# Learned estimates of DFT results for possibly hypothetical materials (not calculations)

crystal & symmetry & system & theory & C$_V$/V [MJ/(m³ K)] \\
\hline
ZrMn$_2$S$_4$ & #12 & at 300 kelvin & ML-r2SCAN & 1.91 \\
MgBaAsF & #129 & at 300 kelvin & ML-r2SCAN & 1.66 \\
Ca2SnF6 & P-31m & at 300 K & ML-r2SCAN & 2.31 \\
PrNaTe$_4$ & #125 & at 300 kelvin & ML-r²SCAN+rVV10 & 1.25 \\
RhCsF$_5$ & #74 & at 300 kelvin & ML-r2SCAN & 1.89 \\
GaCrBaN$_6$ & #146 & at 300 kelvin & ML-r2SCAN & 2.01 \\
AlGdAc$_2$O$_6$ & #148 & at 300 kelvin & ML-r²SCAN+U & 2.48 \\
Ca2CeO4 & Pbam & at 300 K & ML-r2SCAN & 2.37 \\
Sc3Nb2In6Sb6S24 & P4/m & at 300 K & ML-r2SCAN & 1.63 \\
AsPTe & Pnna & at 300 K & ML-r²SCAN+rVV10 & 1.43 \\
Ba2La2Ti2Cr3MoO15 & Pmma & at 300 K & ML-r²SCAN+U & 2.71 \\
molybdenum tetrafluoride oxide (MoOF$_4$) & #79 & at 300 kelvin & ML-r²SCAN+rVV10 & 2.34 \\
SrBeCu2Ge4O12 & P21/c & at 300 K & ML-r2SCAN & 2.37 \\
Ba3RaGe4Se8 & P-1 & at 300 K & ML-r²SCAN+rVV10 & 1.33 \\
Mg$_6$Si$_2$Te$_3$S$_7$ & #2 & at 300 kelvin & ML-r2SCAN & 1.60 \\
Pb2CuO2F2 & I4/mmm & at 300 K & ML-r2SCAN & 2.50 \\